Surrogate-model predictions

ML-predicted r2SCAN+rVV10 run on P6/mmm LaZn5(10-10) on P6/mmm SrAg5(11-21) finished: ideal work of separation = 1.95 J/m^2
ML-predicted r2SCAN+rVV10 run on KMgF3(100) grown on AgCl(100) finished: ideal work of separation = 0.69 J/m^2